Estimates, from a fitted model

Table. ML-estimated band gap [electron volts].
SnTe0.03S0.97 | 1.1
Ca2MgMoO6 | 2.7
ZnNiMo3O8 | 1.5
Li4Tc3Bi9MoO29 | 2.5
Ca2ZnCl2O2 | 4.2
CaSb6Te10 | 0.41
SiSb0.9Bi0.1Te3 [R-3] | 0.50
Rb4TaCo3O9 | 1.6